# Approximate values from a learned model for materials that may not exist (not first-principles results)

Calculations on non-crystalline SiAsTeSe (atomic ratio Si:As:Te:Se = 12:14:24:50) with ML-r2SCAN+D3 (remark: a learned potential made the glass) yield a predicted Eg (without band tails) of 1.48 eV.
With ML-r2SCAN+D3, we obtain for non-crystalline GeSiTeSe (atomic ratio Ge:Si:Te:Se = 12:28:42:18) (remark: a learned potential made the glass) a predicted Eg (without band tails) of 1.43 eV.
Calculations on amorphous Sb69Ta31 oxynitride with 39% N with ML-r2SCAN (remark: a learned potential made the glass) yield a predicted electronic band gap taking tail states into account of 2.10 eV.
With ML-r2SCAN, we obtain for amorphous La49Si41Al10 oxide (remark: a learned potential made the glass) a predicted electronic band gap taking tail states into account of 4.49 eV.
Calculations on non-crystalline AsTe (atomic ratio As:Te = 37:63) with ML-HSE06 (remark: a learned potential made the glass) yield a predicted Eg (without band tails) of 1.28 eV.
Calculations on non-crystalline SiSe (atomic ratio Si:Se = 53:47) with ML-HSE06 (remark: a learned potential made the glass) yield a predicted Eg (without band tails) of 2.37 eV.
With ML-r2SCAN+D3, we obtain for non-crystalline GeSeS (atomic ratio Ge:Se:S = 30:31:39) (remark: a learned potential made the glass) a predicted Eg (without band tails) of 2.04 eV.
With ML-r2SCAN, we obtain for non-crystalline Al–Y–Si–La–O (15.8 at.% Al, 12.3 at.% Y, 7.3 at.% Si, 3.1 at.% La and 61.5 at.% O) (remark: a learned potential made the glass) a predicted electronic band gap taking tail states into account of 4.37 eV.